Learned estimates of DFT results for known or invented materials (not first-principles results):

Y6Ge2C (space group P21/c) by ML-r2SCAN -> average volume per atom 25.3 A^3/atom
BaZn7 (space group Fm-3m) by ML-r2SCAN -> average volume per atom 19.5 A^3/atom
Al4MgO7 (space group Pmn21) by ML-r2SCAN -> average volume per atom 13.5 A^3/atom
Au2BiBa (space group R-3m) by ML-r2SCAN -> average volume per atom 29.1 A^3/atom
Ti4WC4N (space group I4/m) by ML-r2SCAN+rVV10 -> average volume per atom 9.97 A^3/atom
RhLaGe2 (space group Cmcm) by ML-r2SCAN+rVV10 -> average volume per atom 20.7 A^3/atom
CdCu2BaF8 (space group I422) by ML-r2SCAN -> average volume per atom 14.2 A^3/atom
MgCs2I2Br2 (space group I4/mmm) by ML-r2SCAN+rVV10 -> average volume per atom 39.6 A^3/atom
Ta2SrN4 (space group Cmcm) by ML-r2SCAN -> average volume per atom 12.5 A^3/atom
V4GeN2P (space group P-6m2) by ML-r2SCAN -> average volume per atom 11.7 A^3/atom
AgNaSe (space group R-3m) by ML-r2SCAN+D4 -> average volume per atom 22.4 A^3/atom
Pd3Ag3ZrHf (space group Cm) by ML-r2SCAN -> average volume per atom 17.1 A^3/atom